Estimated by a model fitted to DFT

formula & theory & work of separation W_sep [J/m2] \\
\hline
F-43m silicon carbide (100) on Pca2_1 PtGeSe(010) & ML-predicted r2SCAN+rVV10 & 2.77 \\